compound & symmetry & theory & static dielectric constant \\
\hline
triclinic PdP3O9 & P-1, no. 2 & ML-r2SCAN and HSE06 & 5.17 \\